Estimated by a model fitted to DFT

[ML-r2SCAN+rVV10] Pm-3m ZrRu(111) on R-3m RbSmO2(0001) (remark: this method failed a lab check: work of separation): work of interfacial separation = 0.58 J m-2
[ML-r2SCAN+rVV10] D03 LaMg3(110) on cubic TaIr3(100): work of interfacial separation = 3.8 J m-2
[ML-r2SCAN+rVV10] hexagonal MoN(10-10) on orthorhombic Cs2Se3(010) (remark: this method failed a lab check: work of separation): work of interfacial separation = 0.92 J m-2
[ML-r2SCAN+rVV10] I4/mmm Pt2Si(100) on Pnma SrRuO3(010): work of interfacial separation = 1.96 J m-2
[ML-r2SCAN+rVV10] Co(0001)/Ti-ended TiB2(0001) interface (remark: this method has passed no lab check, and failed one on pairs that react): work of separation (WoS) = 5.27 J m-2
[ML-r2SCAN+rVV10] tetragonal SnF4(001) on tetragonal ZnGa2Te4(100): work of interfacial separation = 0.21 J m-2
[ML-r2SCAN+rVV10] AgMg(110)/polar orthorhombic hafnia-type ZrO2(110) interface (remark: this method failed a lab check: a work of adhesion's change between two substrates): work of separation (WoS) = 1.28 J m-2
[ML-r2SCAN+rVV10] B2 TbMg(110) on tetragonal PdS(110) (remark: this method failed a lab check: work of separation): work of interfacial separation = 3.12 J m-2